AlScC$_4$ (space group Pbam); ML-DFT-r2SCAN (remark: probably metallic, and in good metals electrons carry most of the heat); glass limit of κ$_{lat}$ 2.32 W/m-K
Sr$_2$Al$_3$CuSiIr (space group P2); ML-DFT-r2SCAN (remark: probably metallic, and in good metals electrons carry most of the heat); glass limit of κ$_{lat}$ 0.748 W/m-K
Ni$_{17}$Mn$_{12}$ (space group I$\bar{4}$3m); ML-DFT-r2SCAN (remark: probably metallic, and in good metals electrons carry most of the heat); glass limit of κ$_{lat}$ 1.26 W/m-K
ordered In$_{0.125}$Al$_{0.875}$Sb (space group C2); ML-r2SCAN+rVV10; glass limit of κ$_{lat}$ 0.577 W/m-K
PuSiPO (space group Pmc2$_1$); ML-DFT-r2SCAN (remark: probably metallic, and in good metals electrons carry most of the heat); glass limit of κ$_{lat}$ 0.761 W/m-K
Sc$_6$Si$_2$SbSe$_3$ (space group C2/m); ML-DFT-r2SCAN (remark: probably metallic, and in good metals electrons carry most of the heat); glass limit of κ$_{lat}$ 0.91 W/m-K
FeRh$_3$Y$_3$Ge$_2$ (space group P$\bar{6}$2m); ML-DFT-r2SCAN (remark: probably metallic, and in good metals electrons carry most of the heat); glass limit of κ$_{lat}$ 0.819 W/m-K
C10H9ClCuN2O5 (space group C2/m); ML-r2SCAN+rVV10; glass limit of κ$_{lat}$ 0.96 W/m-K
W$_2$Os$_6$Tl$_9$Y$_3$ (space group Cm); ML-DFT-r2SCAN (remark: probably metallic, and in good metals electrons carry most of the heat); glass limit of κ$_{lat}$ 0.406 W/m-K
Ca3SbP (space group Pmmn); ML-r2SCAN+rVV10; glass limit of κ$_{lat}$ 0.663 W/m-K
La3Pd8Zn (space group R3m); ML-DFT-r2SCAN (remark: probably metallic, and in good metals electrons carry most of the heat); glass limit of κ$_{lat}$ 0.579 W/m-K
IrPaS$_4$ (space group Cccm); ML-DFT-r2SCAN; glass limit of κ$_{lat}$ 0.552 W/m-K
C$_4$H$_{10}$Cd$_2$Pt$_6$As$_2$ (space group P2$_1$/c); ML-r2SCAN+rVV10; glass limit of κ$_{lat}$ 0.737 W/m-K
Pd$_5$In$_2$Hf (space group Immm); ML-DFT-r2SCAN (remark: probably metallic, and in good metals electrons carry most of the heat); glass limit of κ$_{lat}$ 0.730 W/m-K
O$_2$Mg$_3$Ga (space group R$\bar{3}$m); ML-DFT-r2SCAN (remark: probably metallic, and in good metals electrons carry most of the heat); glass limit of κ$_{lat}$ 1.48 W/m-K
Y4CoRu3Si4 (space group P-4m2); ML-DFT-r2SCAN (remark: probably metallic, and in good metals electrons carry most of the heat); glass limit of κ$_{lat}$ 0.94 W/m-K
GdNiC2 (space group Amm2); ML-DFT-r2SCAN (remark: probably metallic, and in good metals electrons carry most of the heat); glass limit of κ$_{lat}$ 1.37 W/m-K
Ir$_3$Ni$_3$Co$_4$Fe$_6$ (space group P4mm); ML-DFT-r2SCAN (remark: probably metallic, and in good metals electrons carry most of the heat); glass limit of κ$_{lat}$ 1.18 W/m-K
BeIrZr (space group P2$_1$); ML-DFT-r2SCAN (remark: probably metallic, and in good metals electrons carry most of the heat); glass limit of κ$_{lat}$ 0.89 W/m-K
BaPu$_3$O (space group Pm$\bar{3}$m); ML-r2SCAN+rVV10 (remark: probably metallic, and in good metals electrons carry most of the heat); glass limit of κ$_{lat}$ 0.398 W/m-K
ZnMnGe (space group P$\bar{6}$2m); ML-DFT-r2SCAN (remark: probably metallic, and in good metals electrons carry most of the heat); glass limit of κ$_{lat}$ 0.85 W/m-K
SnCrSc$_2$ (space group Fm$\bar{3}$m); ML-DFT-r2SCAN (remark: probably metallic, and in good metals electrons carry most of the heat); glass limit of κ$_{lat}$ 0.784 W/m-K
Ni$_4$Ti$_2$P$_3$ (space group P$\bar{3}$m1); ML-r2SCAN+rVV10 (remark: probably metallic, and in good metals electrons carry most of the heat); glass limit of κ$_{lat}$ 1.42 W/m-K
Ca5Ga4 (space group P21/c); ML-DFT-r2SCAN (remark: probably metallic, and in good metals electrons carry most of the heat); glass limit of κ$_{lat}$ 0.566 W/m-K